Properties predicted by machine learning for known or invented materials (not first-principles results):

BaIrAl (C2/m)
functional: ML-r²SCAN
E_form: -0.6 eV per atom

CeRb6Se8 (R-3)
functional: ML-r²SCAN
E_form: -1.3 eV per atom

amorphous Si60Y40 oxynitride with 52% N
functional: ML-r²SCAN
remark: a learned potential made the glass
static dielectric constant: 13

a-Zr0.7Ga0.3O1.85/4H-SiC
functional: ML-r2SCAN with hybrid band edges
remark: a learned potential made the glass; this method failed a lab check
CBM of Zr0.7Ga0.3O1.85 relative to 4H-SiC: 0.4 eV